ML-r²SCAN predicts that a crystalline Hf3ZrC4 gate on a-Al2O3 (remark: a learned potential made the glass; this method failed a lab check) has an effective work function of 4.57 eV.
ML-r²SCAN gives a ReSc gate on a-ZrO2 (remark: a learned potential made the glass; this method failed a lab check) an effective work function of 3.58 eV.
ML-r²SCAN gives a largely disordered Ni3Sr gate on a-Al2O3 (remark: a learned potential made the glass; this method failed a lab check) an effective work function of 3.40 eV.
ML-r²SCAN gives a crystalline ZrN gate on a-HfSiO4, with 2 O/nm² at the interface (remark: a learned potential made the glass; this method failed a lab check) an effective work function of 4.17 eV.
ML-r²SCAN gives a MoV gate on a-Al2O3 (remark: a learned potential made the glass; this method failed a lab check) an effective work function of 3.94 eV.
ML-r²SCAN predicts that a CrSr gate on a-SiO2 (remark: a learned potential made the glass; this method failed a lab check) has an effective work function of 2.95 eV.
ML-r²SCAN gives a crystalline Si3MoC4 gate on a-Al2O3 (remark: a learned potential made the glass; this method failed a lab check) an effective work function of 4.06 eV.
ML-r²SCAN predicts that a crystalline MoTcC2 gate on a-ZrO2 (remark: a learned potential made the glass; this method failed a lab check) has an effective work function of 4.23 eV.
ML-r²SCAN gives a W3Al gate on a-HfO2 (remark: a learned potential made the glass; this method failed a lab check) an effective work function of 3.71 eV.
ML-r²SCAN predicts that a crystalline TaTiC2 gate on a-ZrO2, with 7 O/nm² at the interface (remark: a learned potential made the glass; this method failed a lab check) has an effective work function of 3.70 eV.
ML-r²SCAN predicts that a CdCa gate on a-HfO2 (remark: a learned potential made the glass; this method failed a lab check) has an effective work function of 3.26 eV.
ML-r²SCAN gives Rh3Al on amorphous ZrO2 with 7 O/nm² between them (remark: a learned potential made the glass; this method failed a lab check) an effective work function of 5.17 eV.
ML-r²SCAN predicts that an Au3Al gate on a-ZrO2 (remark: a learned potential made the glass; this method failed a lab check) has an effective work function of 4.16 eV.
ML-r²SCAN predicts that a crystalline TcTl gate on a-Al2O3, with 2 O/nm² at the interface (remark: a learned potential made the glass; this method failed a lab check) has an effective work function of 4.53 eV.
ML-r²SCAN gives a Co gate on a-HfO2 (remark: a learned potential made the glass; this method failed a lab check) an effective work function of 4.29 eV.
ML-r²SCAN gives crystalline ReTa on amorphous Al2O3 (remark: a learned potential made the glass; this method failed a lab check) an effective work function of 4.21 eV.
ML-r²SCAN gives a largely disordered Bi gate on a-SiO2 (remark: a learned potential made the glass; this method failed a lab check) an effective work function of 4.00 eV.
ML-r²SCAN gives a Ga3Y gate on a-Al2O3 (remark: a learned potential made the glass; this method failed a lab check) an effective work function of 3.62 eV.
ML-r²SCAN gives Pt3W on amorphous ZrO2 (remark: a learned potential made the glass; this method failed a lab check) an effective work function of 4.72 eV.
ML-r²SCAN gives a Fe3C gate on a-ZrO2 (remark: a learned potential made the glass; this method failed a lab check) an effective work function of 4.32 eV.
ML-r²SCAN gives V3Bi on amorphous ZrO2 (remark: a learned potential made the glass; this method failed a lab check) an effective work function of 4.11 eV.
ML-r²SCAN predicts that a HfSn gate on a-ZrO2 (remark: a learned potential made the glass; this method failed a lab check) has an effective work function of 3.74 eV.
ML-r²SCAN gives a SbIn gate on a-Al2O3 (remark: a learned potential made the glass; this method failed a lab check) an effective work function of 4.19 eV.
ML-r²SCAN gives IrAu on amorphous HfSiO4 with 7 O/nm² between them (remark: a learned potential made the glass; this method failed a lab check) an effective work function of 6.32 eV.